Neural-network predictions (not simulated directly):

Q: What does ML-r2SCAN with HSE06 band edges give for a NbPd3 contact on AlSb(001) (remark: this method failed a lab check)?
A: The barrier height ΦBn is 1.01 eV.